Estimated by a model fitted to DFT

We ran ML-predicted HSE06 on Cu on Al's site next to P on Al's site in corundum (Al2O3) (remark: shallow levels aren't counted) and found that its ε(+2/+1) − E_V is 0.76 eV.